Note: every value here is a machine-learned estimate of the named method's result; none was calculated or measured. Some random noise has been added.

Estimated r2SCAN+rVV10 | Ag(111) deposited over 1.3e15 atoms/cm² of C on rutile-structured IrO$_{2}$(110) (remark: this method has passed no lab check, and failed one on pairs that react) | relaxed work of separation | 0.81 J m⁻²
The estimated r2SCAN interfacial work of separation for the Sb(0001)/FeB-structured TiSi(210) stack with 8.2e14 Cr atoms per square centimetre between the layers (remark: not checked against measurements) is 2.1 J m⁻².
Turning to the Cu_i defect at the boundary between Si(001) and a film of a-Hf$_{0.5}$Zr$_{0.5}$O$_{1.45}$N$_{0.36}$ (remark: an idealized interface; a learned potential made the glass), the estimated r2SCAN bulk-to-interface segregation energy amounts to -0.9 eV.
Checked the estimated HSE06 binding energy (positive if they attract) (between neutral defects) for a Pd–Ru defect pair (Pd_i–Ru_Si) in tetragonal HfSiO4 (I41/amd) and got 5.0 eV.
Evaluating the solute segregation energy (energy with the dopant at its preferred interface site less that with it in the semiconductor) for a single B interstitial at the interface of Si(001) with an overlayer of TaRh$_{3}$ (remark: an idealized interface) with estimated r2SCAN gives -2.87 eV.
Estimated r2SCAN segregation energy (negative when the best interface site is more stable than a site inside the semiconductor) for an interstitial Fe atom located at the SiGe(110)/Yb boundary (remark: an idealized interface): -1.63 eV.
Modelling the interface between Ag(001) and delafossite-structured PdCoO$_{2}$(01$\bar{1}$2) containing 8.1e14 atoms/cm² of Ti (remark: not checked against measurements) with estimated r2SCAN, one finds that the separation energy per unit area (after relaxation, impurity kept on the side that minimizes the energy) is about 0.5 J m⁻².
Method: estimated r2SCAN+rVV10; property: separation energy per unit area (after relaxation, impurity kept on the side that minimizes the energy); structure: a layer of Bi(0001) on a substrate of MnP-structured NiSi(111) with Cl at an areal density of 3.5 nm^-2 sandwiched between them (remark: this method has passed no lab check, and failed one on pairs that react); value: 0.45 J m⁻².
In the estimated r2SCAN+rVV10 description of a film of In(101) on B-ended aluminium diboride-structured VB$_{2}$(0001) with F at a dose of 8.6e14 cm^-2 at the interface (remark: this method has passed no lab check, and failed one on pairs that react), the separation energy per unit area (after relaxation, impurity kept on the side that minimizes the energy) is 1.4 J m⁻².
For a defect pair of Bi on the W site and a W vacancy in 2H-WSe2, the binding energy (positive if they attract) (between neutral defects) at the estimated HSE06 level of theory is 0.60 eV.
The estimated HSE06 prediction for the binding energy (positive if they attract) (between neutral defects) of the Cr_Ti-Auᵢ associate in anatase (titanium dioxide) is about 0.48 eV.
This section concerns the Bi_N-H_N associate in alpha-gallium nitride, whose binding energy (positive if they attract) (between neutral defects) in estimated HSE06 is about 0.6 eV.
Estimated HSE06 binding energy (positive if they attract) (between neutral defects) for Ga-site Si complexed with a W interstitial defect (Si_Ga–W_i) in zinc blende gallium(III) antimonide (F-43m): 0.03 eV.
In the case of the interface between Au(111) and O-ended delafossite-structured PtCoO$_{2}$(0001) containing 12.5 atoms of Zr per square nanometre (remark: this method has passed no lab check, and failed one on pairs that react), the relaxed separation energy per unit area from estimated r2SCAN+rVV10 is 5.0 J m⁻².
The estimated r2SCAN value of the relaxed work of adhesion for the interface between RuAl(110) and rhombohedral perovskite-structured LaAlO$_{3}$(10$\bar{1}$4) containing 12.3 atoms/nm² of C (remark: not checked against measurements) is 0.56 J m⁻².
